Estimates, from a fitted model

For each compound: ML-estimated specific resistance [μΩ cm]; ML-estimated bulk modulus K [GPa]
ErRh2B2C | 62, 208
Ir3Mo4In3Tb2 | 57, 169
GaPd3S4 | 107, 106
PtAu | 6.0, 227
Hg3Er | 31.1, 73
YRh2B2Au (I4/mmm, #139) | 53, 196
GaW2C (P6_3/mmc, #194) | 43.7, 257
Fe3GaS2 | 218, 88
NiCeAs | 189, 89
Co2BaSb9 | 94, 75
Ni6Sn1.61Ge1.39 (P-62m, #189) | 33.8, 159
SiPr2Ir2 | 98, 120
Rh2Hf4O | 276, 186
SrC4Sb12 (Im-3, #204) | 180, 43.2
Zn3Er | 29.7, 79
Er6TiAsRuPt3 | 142, 112
Zr8N | 107, 110